Surrogate-model predictions

cubic Sc2O3 (Ia-3), C-on-O substitution next to a vacancy on the O sublattice / surrogate HSE06 / binding energy (positive if they attract) (C_O(-2) + v_O(+1) → C_O–v_O(-1)): 1.08 eV
4H-SiC, Al on C's site next to Be on Si's site / estimated HSE06 / binding energy (positive if they attract) (Al_C(+1) + Be_Si(-1) → Al_C–Be_Si(0)): 2.76 eV
anatase TiO2, Ca-on-Ti substitution next to the Na-on-Ti substitution / surrogate HSE06 / fixed-charge binding energy (q = +1): 0.77 eV
wurtzite GaN, Li at an interstitial site as a nearest neighbour of Ta on the Ga sublattice / estimated HSE06 / binding energy of the complex formed via Ta_Ga(0) + Li_i(+1) → Ta_Ga–Li_i(+1): 0.28 eV
zinc-blende InP, In occupying one P site and Be at a site normally held by In side by side / estimated HSE06 / stabilization energy of the pair in Be_In(-1) + In_P(+1) → Be_In–In_P(0): 1.13 eV
β-Si3N4, Ti at a Si site beside a La_Si substitution / surrogate HSE06 / binding energy of the pair in charge state +1: 0.54 eV
ferroelectric orthorhombic HfO2, tungsten at a hafnium site next to an oxygen vacancy / estimated HSE06 / energy gain upon W_Hf(-3) + v_O(0) → W_Hf–v_O(-3): 1.66 eV
hexagonal BN, interstitial Cr next to interstitial Fe / estimated HSE06 / binding energy with pair and constituents neutral: 1.98 eV
2H-MoS2 (P63/mmc), Fe replacing a Mo atom paired with Ga replacing a Mo atom / ML-estimated HSE06 / energy lowering upon pairing, Fe_Mo(0) + Ga_Mo(-2) → Fe_Mo–Ga_Mo(-2): -0.06 eV
wurtzite BeO, Nb_Be substitution next to an extra, interstitial H atom / ML-estimated HSE06 / binding energy (positive if they attract) (Nb_Be(+1) + H_i(0) → Nb_Be–H_i(+1)): 2.1 eV
zinc-blende AlAs, vacancy left by a missing Al atom and the Fe-on-Al substitution side by side / estimated HSE06 / pair binding energy for a Fermi level at mid-gap: 0.29 eV
cubic BAs (F-43m), complex of substitutional Fe on the B sublattice and Re substituting for B / ML-HSE06 / binding energy with pair and constituents neutral: 1.87 eV